Surrogate-model predictions for materials that may not exist

We ran ML-PBEsol on Ge1 La2 Ni1 (space group No. 62) and found that its shear modulus is 23.6 GPa.
When SrMg2Pd (space group Cmcm) is calculated with ML-r²SCAN, the shear modulus is 19.2 GPa.